Output of a DFT surrogate for known or invented materials (not calculations):

ML-DFT-r2SCAN run on tetragonal intermetallic La2Zn4InCu3 [P-4m2, No. 115] finished: imaginary part of the dielectric constant at a wavelength of 633 nm = 14